# Surrogate-model predictions (not calculations)

ML-r2SCAN+rVV10 run on Al(100)/single-layer GaS contact finished: unrelaxed work of separation = 0.27 J/m²
ML-r²SCAN run on Ta₈Mg₈Cu₃Ga₃Sn₅ in #160 finished: formation energy = -0.10 eV/atom
ML-r²SCAN run on K₂YTmO₄ in #166 finished: mean lattice thermal conductivity with one isotope of each element at 300 K by the Boltzmann equation in r2SCAN = 7.6 W/(m K)
an ML model of the study of adsorption in HSE06 (starting from r2SCAN's structures) run on Bi₆Mo₂TeO₁₈ in #7, (0 1 0) slab finished: adsorption energy of OH by HSE06 = 1.72 eV
ML-r²SCAN run on HfSiO₄ with a crystalline Zr₃TaC₄ overlayer (remark: a learned potential made the glass; this method failed a lab check) finished: effective work function = 4.35 eV
ML-HSE run on BeGaAsS in R3m, (11-20) surface, from the bulk band edges finished: ionization energy = 5.44 eV
ML-r2SCAN+rVV10 with HSE06 band edges run on P63/mmc Co(0001) on F-43m ZnTe(110) (remark: this method failed a lab check) finished: electron barrier = 0.78 eV
ML-r²SCAN run on Yb₂ZrIn₆Ir₃ in #6 finished: formation energy = -0.58 eV/atom
ML-HSE06 with spin–orbit coupling run on junction between AlGaSb (81.25% Al) and MgSeTe (56.25% Te) on MgTe(001) (remark: this method failed a lab check) finished: hole barrier from the first layer into the second = 1.46 eV
ML-r²SCAN run on Y₁₀Al₂GaCu₂Ir₂ in #62 finished: estimated band gap = 0.00 eV
ML-r²SCAN run on Nd₃Au₃As₄ in #220 finished: mean electron effective mass = 0.258 m_e
ML-r2SCAN+rVV10 run on RbAcS2 in R-3m, (11-23) surface finished: surface energy = 0.53 J/m2